O₄SeTi (Pnma, orthorhombic); ML-r2SCAN (remark: without LO-TO splitting); highest-frequency Γ mode without LO–TO splitting: 941 cm^-1
AcO₄Ta (C2/c, monoclinic); ML-r2SCAN+rVV10 (remark: without LO-TO splitting); highest-frequency Γ mode without LO–TO splitting: 810 cm^-1
Ge₅P₁₂Se₅ (P2₁/m, monoclinic); ML-r2SCAN+rVV10 (remark: without LO-TO splitting); highest-frequency Γ mode without LO–TO splitting: 469 cm^-1
rubidium tetrafluoroaluminate (P4/mbm, tetragonal); ML-r2SCAN (remark: without LO-TO splitting); highest-frequency Γ mode without LO–TO splitting: 682 cm^-1
Ce₆Hf₂N₈S₃Se (P1̄, triclinic); ML-r2SCAN (remark: without LO-TO splitting); highest-frequency Γ mode without LO–TO splitting: 656 cm^-1
SrTe₄Y₂ (Pnma, orthorhombic); ML-r2SCAN+rVV10 (remark: without LO-TO splitting); highest-frequency Γ mode without LO–TO splitting: 193 cm^-1
Pd2HfO6 (Pmn21); ML-PBEsol+U (remark: without LO-TO splitting); highest-frequency Γ mode without LO–TO splitting: 713 cm^-1
SrCu7W8O32 (C2); ML-r2SCAN+U (remark: without LO-TO splitting); highest-frequency Γ mode without LO–TO splitting: 934 cm^-1
Ba₃F₂₆Mg₃Zn₇ (Immm, orthorhombic); ML-r2SCAN (remark: without LO-TO splitting); highest-frequency Γ mode without LO–TO splitting: 553 cm^-1
Br₁₃Cs₅MnW (P1, triclinic); ML-r2SCAN+U+rVV10 (remark: without LO-TO splitting); highest-frequency Γ mode without LO–TO splitting: 236 cm^-1
Ba₄GeS₈Si (Pmc2₁, orthorhombic); ML-r2SCAN (remark: without LO-TO splitting); highest-frequency Γ mode without LO–TO splitting: 527 cm^-1
Ir₂Na₆O₁₂Sc (C2/m, monoclinic); ML-r2SCAN (remark: without LO-TO splitting); highest-frequency Γ mode without LO–TO splitting: 777 cm^-1